{"formula": "SnSrAg2Te4", "sg": "I-4, No. 82", "case": "antisite strontium on the tin sublattice (SrSn)", "xc": "ML-r2SCAN+rVV10 with HSE06 band edges", "remark": "further charges may be stable", "acceptor ionization energy (-1/0) [eV]": 0.1}
{"formula": "Mg3Sc4Si", "sg": "P4/mmm, No. 123", "xc": "ML-r²SCAN", "shear modulus [GPa]": 33}
{"formula": "c-BN(001)/Hf2Pd interface", "xc": "ML-r²SCAN", "interface energy E_int [J/m2]": 2.3}
{"formula": "CuGaYLa2", "sg": "P4/mmm, No. 123", "xc": "ML-r²SCAN", "formation energy per atom [eV/atom]": -0.3}
{"formula": "ordered SiSe1.5S0.5", "sg": "Cm, No. 8", "case": "nitrogen substituting for sulfur (NS), in the growth regime where the defect forms most readily", "xc": "ML-r2SCAN+rVV10 with HSE06 band edges", "remark": "further charges may be stable", "formation energy with the Fermi level at midgap [eV]": 2.4}
{"formula": "ordered Y3Al3.5In0.5", "sg": "I4/mmm, No. 139", "xc": "ML-r2SCAN+rVV10", "shear modulus [GPa]": 46}
{"formula": "ordered Hf2Te0.75Se0.25N2", "sg": "C2/m, No. 12", "case": "vacant selenium site (VSe), in the growth regime where the defect forms most readily", "xc": "ML-r2SCAN with HSE06 band edges", "remark": "further charges may be stable", "formation energy with the Fermi level at midgap [eV]": 1.8}
{"formula": "Gd3Ru4Ge12", "sg": "Cmce", "xc": "ML-r²SCAN", "formation energy per atom [eV/atom]": -0.5}
{"formula": "AuPt2Cd2", "sg": "C2/c, No. 15", "case": "neutral vacant platinum site (VPt), Pt-rich", "xc": "ML-r²SCAN", "formation energy E_f [eV]": 0.8}
{"formula": "(10-10) PtU3Ca4N6 surface", "sg": "P6422, No. 181", "xc": "ML-r²SCAN", "surface formation energy [J/m2]": 1.2}
{"formula": "GaAgSiS4", "sg": "I-4, No. 82", "case": "nickel substituting for gallium (NiGa), in the growth regime where the defect forms most readily", "xc": "ML-r2SCAN with HSE06 band edges", "remark": "further charges may be stable", "formation energy with the Fermi level at midgap [eV]": 0.4}
{"formula": "FeSrF5", "sg": "P21/c, No. 14", "case": "Sr_Fe–Fe_Sr double antisite, charge: 0", "xc": "ML-r2SCAN+U", "formation energy of a close antisite pair [eV]": 2.6}